Estimates for ideal, clean interfaces

[ML-r2SCAN+rVV10] PtGe2(010) on a CuAu(001) substrate: work of separation = 2.7 J/m²
[ML-r2SCAN+rVV10] LaSn3(110) on a CuInSe2(110) substrate (remark: this method failed a lab check: work of separation): work of separation = 1 J/m²
[ML-r2SCAN+rVV10] MgSiN2(010) on a La2SiO5(100) substrate: work of separation = 1.5 J/m²
[ML-r2SCAN+rVV10] NiSb(10-11) on a Mo3B2(100) substrate: work of separation = 4.1 J/m²
[ML-r2SCAN+rVV10] YMg(111) on a MoSi2(001) substrate: work of separation = 2.8 J/m²
[ML-r2SCAN+rVV10] NiGe(001) on a ZrS(001) substrate: work of separation = 1 J/m²
[ML-r2SCAN+rVV10] NbSe2(0001) on a V8N(100) substrate: work of separation = 3 J/m²
[ML-r2SCAN+rVV10] NbO(100) on a GaP(110) substrate (remark: this method failed a lab check: work of separation): work of separation = 2.1 J/m²
[ML-r2SCAN+rVV10] Re(0001) on a CaWO4(112) (scheelite structure) substrate (remark: this method failed a lab check: a work of adhesion's change between two substrates): work of separation = 0.9 J/m²
[ML-r2SCAN+rVV10] LaPd3(110) on a Cu2GeTe3(010) substrate: work of separation = 1.8 J/m²
[ML-r2SCAN+rVV10] hexagonal Co(0001) on an Ag2O3(110) substrate (remark: this method failed a lab check: work of separation): work of separation = 4.6 J/m²
[ML-r2SCAN+rVV10] Cmcm NiB(111) on Im-3m Mo(100): work of separation = 4.5 J/m²
[ML-r2SCAN+rVV10] Ti3B4(001) on a cubic La2O3(110) substrate (remark: this method failed a lab check: work of separation): work of separation = 1.3 J/m²
[ML-r2SCAN+rVV10] Fm-3m KCl(100) on F-43m ScPtSb(110): work of separation = 0.5 J/m²
[ML-r2SCAN+rVV10] Sr(10-10) on a VB(111) substrate: work of separation = 2 J/m²
[ML-r2SCAN+rVV10] P42/mnm RuO2(100) on R-3m Bi(0001): work of separation = 0.6 J/m²
[ML-r2SCAN+rVV10] Pd2Ge(11-21) on an Ag3Sn(021) substrate: work of separation = 2 J/m²
[ML-r2SCAN+rVV10] P4/mmm TiAl(101) on P63/mmc Er(10-10): work of separation = 2.7 J/m²
[ML-r2SCAN+rVV10] RuAl(110) on a NdMg2(111) substrate: work of separation = 3.1 J/m²
[ML-r2SCAN+rVV10] C2/c Cu6Sn5(100) on Pm-3m VTc(110): work of separation = 3.1 J/m²
[ML-r2SCAN+rVV10] B13C2(0001) on a SiS2(100) substrate (remark: this method failed a lab check: work of separation): work of separation = 1.2 J/m²
[ML-r2SCAN+rVV10] YIr2(100) on a tetragonal GeO2(100) substrate (remark: this method failed a lab check: work of separation): work of separation = 2 J/m²
[ML-r2SCAN+rVV10] hexagonal C(0001) on a Cs2ZrCl6(111) substrate (remark: this method failed a lab check: work of separation): work of separation = 0.3 J/m²
[ML-r2SCAN+rVV10] Im-3m Nb(111) on Fd-3m LaRh2(111): work of separation = 3.5 J/m²